Surrogate-model predictions

ML-predicted r²SCAN+rVV10 predicts that Cmcm SrSn(111) on I41md NbAs(103) has a work of separation of 1.27 J/m².
ML-predicted r²SCAN+rVV10 predicts that Pnma NiGe(001) on P42/mnm MgH2(100) (remark: this method failed a lab check: work of separation) has a work of separation of 1.17 J/m².
ML-predicted r²SCAN+rVV10 predicts that tungsten disilicide (101) on osmium (0001) has a work of separation of 4.58 J/m².
ML-predicted r²SCAN+rVV10 predicts that lanthanum tristannide (110) on triclinic HZO (001) [baddeleyite (001)] (remark: this method failed a lab check: work of separation) has a work of separation of 1.03 J/m².